# Output of a DFT surrogate for known or invented materials (not first-principles results)

Compound; Space group; System; Method; Result
Nb₈VGaSn₂C₄; P4̄2₁m; -; ML-DFT (r2SCAN); characteristic Debye temperature Θ 466 K
TbTaO₄ (terbium tantalate); P2/c; calculated at 300 K; ML-DFT (r2SCAN); four-phonon share of heat-carrying phonon scattering in per cent 3.83
KNbV₂O₈; Pnma; -; ML-r2SCAN shifted to the HSE06 gap; estimated offset of the absorption onset above the band gap 0.123 eV
NaLiZrOsCl₁₂; C2/c; -; ML-r2SCAN + spin-orbit coupling; spin-splitting energy ΔE (CB) 0.0 meV